Surrogate-model predictions

| formula | method | W_sep [J m⁻²] |
|---|---|---|
| hexagonal Mg(10-10) covered by cubic YZn(110) | ML-r2SCAN+rVV10 | 1.9 |
| cubic LaS(100) covered by monoclinic Ni3Sn4(001) | ML-r2SCAN+rVV10 | 1.7 |